Estimates, from a fitted model

# ML-estimated energy gap [electronvolts]; ML-estimated shear modulus [GPa]; ML-estimated formation energy [eV/at.]; ML-estimated thermal conductivity [W m⁻¹ K⁻¹]
Ba2Eu2Fe4Bi4O17 | 2.11 49 -2.12 2.2
CsTi1.36W0.64O6 | 3.16 44 -2.72 1.3
LiSeC0.9In0.1N | 3.63 7.1 -0.31 2.3
In4Ag2Se7 | 1.15 14 -0.53 1.1
SrSb2P2O11 | 4.15 42 -2.32 2.9
PbSb0.8Bi0.2O2I [I4/mmm] | 2.32 20 -1.16 0.62
Sr3Y2(PS4)4 | 3.22 18 -1.34 1.0
Sn2P3Au | 0.56 33 -0.11 2.3
Rb6SiBi4Sn6S23 | 1.90 12 -0.76 0.54
Cs2Cd3O4 [Ibam] | 2.58 20 -1.34 1.7
RbCe2Ag3S5 | 1.79 21 -1.39 0.8
Ag2GaAlS4 | 3.00 21 -0.78 0.9
HoSeCl0.95Br0.05O3 | 4.87 20 -2.28 2.0
RbCuAs3 | 0.94 17 -0.29 1.6
Cd0.03In0.95Te0.05As0.97 | 0.56 27 -0.28 7.6
SrAl0.94Ga0.06SiH | 0.64 37 -0.46 3.9